1. Ag(111) contact to 1L BiOI: ML-r2SCAN+rVV10 unrelaxed interfacial cleavage energy 0.5 J m-2
2. monolayer MoSe2 on Cu(110): ML-r2SCAN+rVV10 unrelaxed interfacial cleavage energy 1.0 J m-2